{"compound": "HoLaTe3", "space_group": "R3m", "system": "(11-20) surface", "method": "ML-RPBE", "hydrogen adsorption energy calculated with the RPBE functional [eV]": 0.50}
{"compound": "triclinic Bi2NiO3(SeO4)", "space_group": "No. 2", "method": "ML-HSE06", "electronic dielectric constant": 4.38}
{"compound": "rhombohedral SrZnSbF", "space_group": "No. 166", "method": "ML-r2SCAN+rVV10", "me* [m0]": 0.264}
{"compound": "monoclinic SrAc2Pd7S", "space_group": "No. 9", "system": "(11-1) facet", "method": "ML-RPBE", "carbon adsorption energy calculated with the RPBE functional [eV]": 2.84}
{"compound": "amorphous SiO2/HfO2 with an oxide layer of 75% Ba and 25% Ta", "method": "ML-r2SCAN", "remark": "a learned potential made the glass; this method failed a lab check; the HfO2 is largely crystalline", "Vt shift [V]": -1.123}
{"compound": "monolayer PtSe2 on Ti(11-20)", "method": "ML-r2SCAN+rVV10 with HSE06 band edges", "remark": "this method failed a lab check", "n-type Schottky barrier height [eV]": 1.78}
{"compound": "orthorhombic SrBeI4", "space_group": "No. 52", "method": "ML-r2SCAN and r2SCAN+rVV10", "electronic dielectric constant": 3.88}
{"compound": "Hg0.3125Zn0.6875Se/In0.5Ga0.5As on InP(001)", "method": "ML-HSE06 + spin-orbit coupling", "remark": "this method failed a lab check", "valence band discontinuity ΔEv (positive if higher in the first layer) [eV]": -0.51}